Neural-network predictions for real and hypothetical materials:

When silver replacing strontium (AgSr) in Sr4AlNbO8 (space group P2_1/c) (defect formation energy minimized over growth conditions) is calculated with ML-r2SCAN with HSE06 band edges (remark: further charges may be stable), the formation energy (EF = Eg/2) is 0.92 eV.
We ran ML-r2SCAN+rVV10 with HSE06 band edges on a selenium monovacancy (VSe) in Sc3Bi3W2Se13 (space group P2_1/m) (defect formation energy minimized over growth conditions) (remark: further charges may be stable) and found that its formation energy (EF = Eg/2) is 1.52 eV.
We ran ML-r2SCAN with HSE06 band edges on silicon replacing nitrogen (SiN) in Mg4ZrN4 (space group P-1) (defect formation energy minimized over growth conditions) (remark: further charges may be stable) and found that its formation energy (EF = Eg/2) is 3.48 eV.
When interstitial H in SrCaZn2As3 (space group C2/m) is calculated with an ML model of the study of a defect (r2SCAN, against HSE06's band edges) (remark: further charges may be stable), the defect formation enthalpy at mid-gap EF under the growth conditions most favourable to the defect is 1.35 eV.
When gallium replacing silicon (GaSi) in Be2Al5Si2As9 (space group C222) is calculated with an ML model of the study of a defect (r2SCAN, against HSE06's band edges) (remark: further charges may be stable), the defect formation enthalpy at mid-gap EF under the growth conditions most favourable to the defect is -0.22 eV.
When Sc on Cu's site in BaScCuSe3 (space group Cmcm) (in the growth that favours it most) is calculated with ML-r2SCAN+rVV10 with HSE06 band edges (remark: further charges may be stable), the formation energy (EF = Eg/2) is 1.68 eV.
When lithium replacing strontium (LiSr) in SrCaSe2 (space group P4/nmm) (defect formation energy minimized over growth conditions) is calculated with ML-r2SCAN+rVV10 with HSE06 band edges (remark: further charges may be stable), the formation energy (EF = Eg/2) is 0.17 eV.
We ran an ML model of the study of a defect (r2SCAN, against HSE06's band edges) on interstitial chlorine (Cl(i)) in BaSe2O5 (space group P2_1/c) (remark: further charges may be stable) and found that its defect formation enthalpy at mid-gap EF under the growth conditions most favourable to the defect is 1.89 eV.
When interstitial sodium (Na(i)) in Rb2Te3 (space group Pnma) (defect formation energy minimized over growth conditions) is calculated with ML-r2SCAN+rVV10 with HSE06 band edges (remark: further charges may be stable), the formation energy (EF = Eg/2) is 0.77 eV.
We ran an ML model of the study of a defect (r2SCAN+rVV10, against HSE06's band edges, with one trapped carrier's self-interaction removed) on Ti on In's site in In2Se5 (space group C2/m) (remark: further charges may be stable) and found that its defect formation enthalpy at mid-gap EF under the growth conditions most favourable to the defect is 0.75 eV.
We ran ML-r2SCAN with HSE06 band edges on interstitial H in Cu2ZnSnS4 (space group I-4) (in the growth that favours it most) (remark: further charges may be stable) and found that its formation energy (EF = Eg/2) is 1.53 eV.
When interstitial H in RbLaZnS3 (space group Cmcm) is calculated with an ML model of the study of a defect (r2SCAN+rVV10, against HSE06's band edges) (remark: further charges may be stable), the defect formation enthalpy at mid-gap EF under the growth conditions most favourable to the defect is 1.43 eV.
When Rh on Cu's site in CuGa3As2Se2 (space group P-4m2) (in the growth that favours it most) is calculated with ML-r2SCAN with HSE06 band edges (remark: further charges may be stable), the formation energy (EF = Eg/2) is 1.71 eV.
When magnesium replacing aluminum (MgAl) in CNAS (Ca3Al3NbSi2O14) (defect formation energy minimized over growth conditions) is calculated with ML-r2SCAN with HSE06 band edges (remark: further charges may be stable), the formation energy (EF = Eg/2) is 0.70 eV.
When a nitrogen self-interstitial (N(i)) in Mg2AsN3 (space group Cmc2_1) (defect formation energy minimized over growth conditions) is calculated with ML-r2SCAN with HSE06 band edges (remark: further charges may be stable), the formation energy (EF = Eg/2) is 4.59 eV.
We ran ML-r2SCAN with HSE06 band edges on a zinc monovacancy (VZn) in Sr3ZnPdO6 (space group R-3c) (defect formation energy minimized over growth conditions) (remark: further charges may be stable) and found that its formation energy (EF = Eg/2) is 0.61 eV.
We ran ML-r2SCAN with HSE06 band edges on sulfur replacing oxygen (SO) in Bi2Mo3O12 (space group P2_1/c) (defect formation energy minimized over growth conditions) (remark: further charges may be stable) and found that its formation energy (EF = Eg/2) is 2.20 eV.
We ran ML-r2SCAN with HSE06 band edges on a lanthanum monovacancy (VLa) in LaLuSe3 (space group Pnma) (defect formation energy minimized over growth conditions) (remark: further charges may be stable) and found that its formation energy (EF = Eg/2) is 1.40 eV.
When tantalum replacing tungsten (TaW) in double perovskite Sr2CaWO6 (space group P2_1/c) (defect formation energy minimized over growth conditions) is calculated with ML-r2SCAN with HSE06 band edges (remark: further charges may be stable), the formation energy (EF = Eg/2) is -0.01 eV.
When Be on Al's site in AlPS4 (space group P-42c) (in the growth that favours it most) is calculated with ML-r2SCAN+rVV10 with HSE06 band edges (remark: further charges may be stable), the formation energy (EF = Eg/2) is 0.28 eV.
We ran an ML model of the study of a defect (r2SCAN, against HSE06's band edges, with one trapped carrier's self-interaction removed) on interstitial H in BP (space group P42/mnm) (remark: further charges may be stable) and found that its defect formation enthalpy at mid-gap EF under the growth conditions most favourable to the defect is 2.79 eV.
We ran ML-r2SCAN with HSE06 band edges on C on O's site in AlGeO3 (space group P-31m) (in the growth that favours it most) (remark: further charges may be stable) and found that its formation energy (EF = Eg/2) is 5.86 eV.
When tellurium replacing bismuth (TeBi) in KMgBi (space group Pnma) (defect formation energy minimized over growth conditions) is calculated with ML-r2SCAN with HSE06 band edges (remark: further charges may be stable), the formation energy (EF = Eg/2) is 0.24 eV.
When yttrium replacing thorium (YTh) in ThNBr (space group P4/nmm) (defect formation energy minimized over growth conditions) is calculated with ML-r2SCAN+rVV10 with HSE06 band edges (remark: further charges may be stable), the formation energy (EF = Eg/2) is 0.35 eV.
We ran ML-r2SCAN with HSE06 band edges on a magnesium-on-cadmium antisite defect (MgCd) in CaMg4CdP4 (space group R3m) (defect formation energy minimized over growth conditions) (remark: further charges may be stable) and found that its formation energy (EF = Eg/2) is 0.03 eV.
When a hydrogen self-interstitial (H(i)) in C10H13N3O3 (space group P2_1) (defect formation energy minimized over growth conditions) is calculated with ML-r2SCAN with HSE06 band edges (remark: further charges may be stable), the formation energy (EF = Eg/2) is 1.35 eV.
We ran ML-r2SCAN with HSE06 band edges on a hafnium monovacancy (VHf) in CsYHf2O6 (space group P2/m) (defect formation energy minimized over growth conditions) (remark: further charges may be stable) and found that its formation energy (EF = Eg/2) is 3.16 eV.
We ran ML-r2SCAN with HSE06 band edges on phosphorus replacing selenium (PSe) in In2GeSe2 (space group R3m) (defect formation energy minimized over growth conditions) (remark: further charges may be stable) and found that its formation energy (EF = Eg/2) is 0.73 eV.
When an oxygen monovacancy (VO) in Sn3GeO8 (space group Immm) (defect formation energy minimized over growth conditions) is calculated with ML-r2SCAN with HSE06 band edges (remark: further charges may be stable), the formation energy (EF = Eg/2) is -0.34 eV.
When nitrogen replacing tellurium (NTe) in SnTe3O8 (space group Ia-3) (defect formation energy minimized over growth conditions) is calculated with ML-r2SCAN with HSE06 band edges (remark: further charges may be stable), the formation energy (EF = Eg/2) is 3.91 eV.
We ran ML-r2SCAN with HSE06 band edges on Ag on Be's site in Li8TiBe9Ag2S16 (space group Pmm2) (in the growth that favours it most) (remark: further charges may be stable) and found that its formation energy (EF = Eg/2) is 0.08 eV.
When hydrogen replacing tellurium (HTe) in AgCuInGaTe4 (space group I-4) (defect formation energy minimized over growth conditions) is calculated with ML-r2SCAN+rVV10 with HSE06 band edges (remark: further charges may be stable), the formation energy (EF = Eg/2) is 2.09 eV.